Estimated by a model fitted to DFT

With surrogate hybrid DFT (HSE06), we obtain for H at an interstitial site adjacent to Cl at an interstitial site in diamond cubic Si [Fd-3m, cubic] an E_b (Cl_i^{+} + H_i^{-} ⇌ (Cl_i-H_i)^{0}, > 0 is attractive) of 1.72 eV. With ML-predicted DFT (r2SCAN), we obtain for Fe migration by the interstitial mechanism in ZnO [P63mc] (wurtzite, charge +3) a migration barrier of 0.82 eV. With estimated hybrid DFT (HSE06), we obtain for substitutional Ti on the Zr site adjacent to substitutional Li on the Hf site in hafnium zirconium oxide (HfZrO4) [Pc, monoclinic] (ordered alloy phase) an E_b (E_F = E_v + E_g/2, > 0 is attractive) of 0.31 eV. Calculations on K at an interstitial site adjacent to substitutional C on the Al site in alpha-Al2O3 [R-3c, rhombohedral] with ML-estimated hybrid DFT (HSE06) yield an E_b (C_Al^{2-} + K_i^{+} ⇌ (C_Al-K_i)^{-}, > 0 is attractive) of 2.17 eV.